Estimates, from a fitted model

For each compound: ML-estimated shear modulus [GPa]; ML-estimated Debye temperature Θ_D [K]; ML-estimated bulk modulus [gigapascals]
SbNbNi = 59 300 142
Tb0.1Ca0.9Si2 = 37.6 440 65
Al0.8Co6.02Sr0.3W0.88 = 73 370 179
Na0.1Li0.9 = 3.83 290 11.8
Cs3BiO3 = 9.4 140 21.3
Sr0.9Ba0.1 = 5.8 140 12.1
Dy4H2Cl4O5 = 32.3 300 66
VRh2 = 109 420 236